Neural-network predictions for materials that may not exist (not calculations):

[ML-DFT-r2SCAN] BaAc2ZnO5 (I4/mcm): hole effective mass along [001] = 1.61 m_e
[ML-DFT-r2SCAN] tetragonal BeAs₂ (No. 96): hole effective mass along [001] = 0.54 m_e
[ML-DFT-r2SCAN] rhombohedral Sm₄Ti₃O₁₂ (No. 148): hole effective mass along [001] = 3.8 m_e
[ML-DFT-r2SCAN] tetragonal NdAgTe₂ (No. 109): hole effective mass along [001] = 1.15 m_e